compound & method & remark & formation energy [eV/atom] \\
\hline
a-Sb0.45Se0.44As0.11 & ML-r²SCAN+rVV10 & a learned potential made the glass & -0.09 \\
amorphous Ge20Te34Se46 & ML-r²SCAN+rVV10 & a learned potential made the glass & -0.06 \\
a-Nb0.72Bi0.21Si0.07O2.26 & ML-r²SCAN+rVV10 & a learned potential made the glass & -2.62 \\
a-Zn0.45Sn0.31Ga0.21In0.03O1.43 & ML-r²SCAN+rVV10 & a learned potential made the glass & -1.74 \\
amorphous silicon phosphorus oxynitride (Si0.74P0.26O1.712N0.279) & ML-r²SCAN+rVV10 & a learned potential made the glass & -2.50 \\
amorphous Hf55Ba28Al17 oxide & ML-r²SCAN+rVV10 & a learned potential made the glass & -3.55 \\
a-Ga0.36Se0.33Si0.17Ge0.14 & ML-r²SCAN+rVV10 & a learned potential made the glass & -0.23 \\
a-W0.59N0.23Hf0.18 & ML-r2SCAN meta-GGA & a learned potential made the glass & -0.12 \\